Estimates, from a fitted model

# ML-estimated thermal conductivity [W/(m K)]
Mg2NdSb2 is 3.78
Cl5Pb2Rb is 0.472
Cr2Te4Zn is 2.21
BiNiZr is 12.2
CuCr0.8Sn1.2S4 is 1.24
Pb0.69Sn0.31O is 2.51
K7VW3O12 is 1.74
Mn4ErB3O10 is 2.61
AuEuTe is 1.07
Ba2.75La0.001F0.25 is 1.97
Ca2.958Mn0.003Fe0.099Al1.94Si2.97B0.03O12 is 7.3
FMn is 5.6
KSc(WO4)2 is 2.86
As2Cu is 12.7
Cu3NbS3.7Se0.3 is 3.19
La0.005Ba1.995Nb2O7 is 1.23
CeNi2P2 (I4/mmm, no. 139) is 10.2
B4La3O12Y is 2.79
BiCl5Pb is 0.434
Tm3NbO7 is 1.04
CsI3Na2 is 0.67
KLaSe6Ti2 is 0.61
CePRh is 2.78
BiFO3PbSr is 1.13
Be0.04Cd0.96Te is 2.80
ordered Ga0.75Al1.25Se3 is 1.42
GeK8Se6 is 0.90
Cd0.94Zn0.06Te is 3.08
Fe3In6Na2S16Tb2 is 1.07
Hg2SiGeAs4 is 1.83
BaTiS2.2O0.8 is 0.69
Zn3Cr2As4 is 2.85